# Surrogate-model predictions for real and hypothetical materials

Sc4GaBi3Pd6S6 (Amm2) by ML-r²SCAN+rVV10 → plasma frequency 2.55 eV